Values estimated by a neural network for real and hypothetical materials.

| Compound | Symmetry | Case | Theory | Heat of solution ΔH_sol from the pure element [eV] |
|---|---|---|---|---|
| Mo | - | dilute-limit Ru incorporation | ML-r2SCAN | 0.60 |
| Zr | P63/mmc | dilute Au solute | ML-r2SCAN | -0.70 |
| Fe | Im-3m | dilute Pd solute | ML-r2SCAN | 0.53 |
| Ir | Fm-3m | dilute Cu solute | ML-r2SCAN | 0.48 |
| Cu | Fm-3m | dilute Ge solute | ML-r2SCAN | 0.05 |
| Nb | - | dilute-limit In incorporation | ML-r2SCAN | -0.33 |
| Au | - | dilute-limit O incorporation | ML-r2SCAN | 1.18 |